Values estimated by a neural network for known or invented materials (not calculations).

ML-r2SCAN run on BiZr₃O in Cmcm finished: formation energy with spin-orbit coupling = -1.32 eV/atom
ML-r2SCAN run on GaIr₂Ca₂ in Immm finished: formation energy with spin-orbit coupling = -0.62 eV/atom